ML-r²SCAN gives SrMo₂O₆ [R3̄] a CBM effective mass of 6.8 m₀. ML-r²SCAN gives Sc₆ZnPb₂ [P6̄2m] a shear modulus of 41.1 GPa. an ML model of a dielectric-dependent hybrid + spin-orbit coupling predicts that the β-Ga₁.₂₅Al₀.₇₅O₃/β-AlGaO₃ heterojunction on β-Sc₂O₃(010) (remark: this method failed a lab check) has a valence-band offset (first layer minus the second layer) of 0.03 eV. ML-HSE06 + spin-orbit coupling predicts that Hg0.6875Mg0.3125Te/Zn0.1875Cd0.8125Te on CdTe(110) (remark: this method failed a lab check) has a conduction-band offset (second layer minus the first layer) of 0.57 eV. ML-PBEsol+U gives Ca₆OsO₈ [P2₁2₁2₁] an ε_s of 14.4. ML-r²SCAN predicts that Ti₆MoSn [I4/mmm] has an estimated E_g of 0.00 eV. ML-r²SCAN gives Ta₃V on amorphous HfO₂, with 4.5 O/nm² at the interface (remark: a learned potential made the glass) an unrelaxed W_sep of 3.20 J/m². ML-r2SCAN with HSE06 band edges predicts that an O atom occupying a F lattice site in MgF₂ [Pnma] (under the most favorable growth conditions for the defect) (remark: further charges may be stable) has a defect formation enthalpy with the Fermi energy at midgap of 1.47 eV. ML-r²SCAN predicts that H solute in Cu at 500 K has a free energy change per solute atom on segregation from the bulk to grain boundaries of -0.22 eV. ML-r2SCAN, quasi-harmonic to first order predicts that NaBaBi [P-62m] has a mean linear thermal expansion coefficient at 300 K from r2SCAN of 20.0 ppm/K. ML-r2SCAN+rVV10 gives amorphous Sn66Zn20Si14 oxide (remark: a learned potential made the glass) a formation energy E_f of -1.88 eV/atom. ML-r²SCAN predicts that Ti₃Co on amorphous SiO₂ (remark: a learned potential made the glass) has an unrelaxed W_sep of 2.95 J/m². ML-r²SCAN predicts that HfGe₂/4H-SiC(0001̄) has an interfacial energy of 1.45 J/m². an ML model of the study of adsorption in HSE06 (starting from r2SCAN's structures) gives the (0 0 1) face of LaTaVGe₂ [I4̄m2] a H adsorption energy (HSE06) of -0.57 eV. ML-r²SCAN gives the (112̄0) face of Ba₃Y₂Hf₂Si₁₆N₂₈ [P3m1] a surface energy σ of 2.14 J/m². ML-r2SCAN+rVV10 with HSE06 band edges gives the Ag(111)/Al-terminated γ-LiAlO2-type LiAlO₂(101) interface a φ_Bn of 3.32 eV. ML-HSE06 + spin-orbit coupling gives the Al₀.₇₅In₀.₂₅As/In₀.₅Ga₀.₅As₀.₅Sb₀.₅ heterojunction on GaAs(001) (remark: this method failed a lab check) a conduction-band offset (second layer minus the first layer) of -0.33 eV. ML-r2SCAN+rVV10 predicts that S₄H₁₄Br₂N₂ [P2₁/c] has an estimated E_g of 4.36 eV. ML-r2SCAN, from the Fermi surface gives PdAlLa₄ [R3̄m] a mean plasma frequency of 2.73 eV. ML-r2SCAN+U and HSE06 predicts that Rb₂MnP₄O₁₂ [P2₁/c] has a high-frequency dielectric constant ε_∞ of 2.34. ML-r2SCAN with HSE06 band edges gives H at an interstitial site in CuMg₂AlSe₄ [I4̄2m] (under the most favorable growth conditions for the defect) (remark: further charges may be stable) a defect formation enthalpy with the Fermi energy at midgap of 1.82 eV. ML-r²SCAN gives Sc2P [P-31c] an unscreened plasma frequency of 2.00 eV. ML-r²SCAN predicts that Sc4BN5 [Cmcm] has a CBM effective mass of 0.41 m₀. ML-r2SCAN+U gives ZnAuBr₅ [C2/c] a hole effective mass m_p* of 2.17 m₀.